These calculated values have been blurred a little, so none is exact

Nb(Zr)-F(O) in monoclinic zirconium dioxide was studied in approximate HSE06 hybrid DFT, where its complex binding energy for F(O)⁺¹ + Nb(Zr)⁰ ⇌ (F(O)–Nb(Zr))⁺¹ (positive = bound) equals 0.25 eV.
Be on C's site next to Mg on C's site in C (Fd-3m) was studied in approximate HSE06 hybrid DFT, where its complex binding energy for Fermi level in the middle of the gap (positive = bound) equals 4.69 eV.